monoclinic Ag<sub>6</sub>CoGe<sub>4</sub>Rh (#10), (1 0 1)-oriented surface / ML-r2SCAN meta-GGA / γ<sub>surf</sub> 0.87 J/m²
Sr2PO3N (Pnma), F on O's site, in the growth that favours it most / ML-r2SCAN with HSE06 band edges (remark: further charges may be stable) / defect formation energy E^f for a mid-gap Fermi level 1.56 eV
orthorhombic AsCu<sub>2</sub>Li<sub>4</sub>P (#31), (0 1 0)-oriented surface / ML-r2SCAN meta-GGA / γ<sub>surf</sub> 0.43 J/m²
monoclinic Ag<sub>15</sub>Al<sub>2</sub>Ga<sub>3</sub>O<sub>29</sub>Si<sub>7</sub> (#14) / ML-HSE06 hybrid DFT / electronic contribution to the dielectric constant 3.78
tetragonal F<sub>13</sub>Lu<sub>3</sub>NdTl (#141) / ML-HSE06 hybrid DFT (remark: 4f levels left out) / predicted bandgap energy 6.93 eV
β-(Al<sub>x</sub>In<sub>1−x</sub>)<sub>2</sub>O<sub>3</sub> (x = 0.75)/β-AlGaO<sub>3</sub> interface, coherently strained to (001)-oriented β-Al<sub>0.25</sub>In<sub>0.25</sub>Ga<sub>1.5</sub>O<sub>3</sub> / an ML model of a dielectric-dependent hybrid+SOC (remark: this method failed a lab check) / conduction band discontinuity ΔE<sub>c</sub> (positive if higher in β-AlGaO<sub>3</sub>) 0.02 eV
orthorhombic Ga<sub>7</sub>Sm<sub>3</sub> (#71) / ML-r2SCAN+rVV10 (remark: 4f levels left out) / predicted bandgap energy 0.00 eV
cubic CuHfPdSc (#216), (1 0 0)-oriented surface / ML-r2SCAN meta-GGA / ΔE<sub>ads</sub>(NH<sub>3</sub>) at the r²SCAN level -1.12 eV
triclinic Ca<sub>3</sub>Mg<sub>3</sub>P<sub>15</sub>Sb<sub>2</sub>Sr<sub>3</sub> (#2), at T = 300 K / ML-r2SCAN+rVV10 / monoisotopic lattice thermal conductivity 2.09 W/(m K)
PdSn on CdTe(110) / ML-r2SCAN with HSE06 band edges (remark: this method failed a lab check) / n-type Schottky barrier 0.29 eV
Fe(110)/Co2Si-structured Ni<sub>2</sub>Si(101) stack / ML-r2SCAN+rVV10 (remark: this method failed a lab check) / reversible work per unit area to separate the interface into two free surfaces 4.39 J/m²
Sr2Zn3Sn5 (Ibam) / ML-r2SCAN meta-GGA / modulus of rigidity 16.0 GPa
amorphous Ga30Ge19Te51 / ML-r2SCAN meta-GGA (remark: a learned potential made the glass) / static dielectric constant 18.5
K(110) on Na2O(110) (antifluorite structure) / ML-r2SCAN+rVV10 (remark: this method failed a lab check) / reversible work per unit area to separate the interface into two free surfaces 0.45 J/m²
rhombohedral Au<sub>7</sub>Ba<sub>2</sub> (#166), (0001)-oriented surface / ML-r2SCAN meta-GGA / ΔE<sub>ads</sub>(CO) at the r²SCAN level -0.79 eV
SrZr<sub>x</sub>Ti<sub>1−x</sub>O<sub>3</sub> (x = 0.25)/Ca<sub>x</sub>Pb<sub>1−x</sub>SnO<sub>3</sub> (x = 0.5) interface, coherently strained to (001)-oriented LaAl<sub>0.5</sub>Ga<sub>0.5</sub>O<sub>3</sub> / an ML model of a dielectric-dependent hybrid+SOC (remark: this method failed a lab check) / valence band discontinuity ΔE<sub>v</sub> (positive if higher in SrZr<sub>0.25</sub>Ti<sub>0.75</sub>O<sub>3</sub>) -1.05 eV
Mo<sub>3</sub>P contact on β-Ga<sub>2</sub>O<sub>3</sub>(100) / ML-r2SCAN with HSE06 band edges (remark: this method failed a lab check) / n-type Schottky barrier 0.46 eV
In3V2O6 (C2/m) / ML-r2SCAN+rVV10 / modulus of rigidity 43.8 GPa
cubic LaTe<sub>8</sub>Y<sub>6</sub> (#225) / ML-HSE06 hybrid DFT / predicted bandgap energy 0.00 eV
orthorhombic LaPd<sub>5</sub>Sn<sub>3</sub> (#63), (1 1 2)-oriented surface / ML-RPBE / RPBE ΔE<sub>ads</sub>(*N) 0.56 eV
InAs<sub>1−x</sub>P<sub>x</sub> (x = 0.375)/In<sub>0.9375</sub>Ga<sub>0.0625</sub>As<sub>0.1875</sub>P<sub>0.8125</sub> interface, coherently strained to (001)-oriented In<sub>0.25</sub>Ga<sub>0.75</sub>As / ML-HSE06+SOC (remark: this method failed a lab check) / conduction band discontinuity ΔE<sub>c</sub> (positive if higher in In<sub>0.9375</sub>Ga<sub>0.0625</sub>As<sub>0.1875</sub>P<sub>0.8125</sub>) 0.21 eV
monoclinic Ag<sub>2</sub>Rh<sub>3</sub>SbSe<sub>7</sub> (#11), antisite Sb on the Se sublattice (SbSe) / ML-HSE06 hybrid DFT (remark: further charges may be stable) / acceptor level (0/1-) above E<sub>v</sub> 0.05 eV
Ga3TcC2 (P-3m1) / ML-r2SCAN meta-GGA / formation energy from the elements 0.10 eV atom⁻¹
tetragonal MnPd(110) on a chalcopyrite MgGeP<sub>2</sub>(001) substrate / ML-r2SCAN+rVV10 (remark: this method failed a lab check) / work per unit area to separate the interface into two free surfaces 2.21 J/m²